Estimates from a network trained on simulations (not calculations):

We ran ML-r2SCAN+rVV10 on the TiO2(100) (rutile type)–Pt3Sn(111) interface (remark: this method failed a lab check) and found that its work of separation is 0.54 J/m².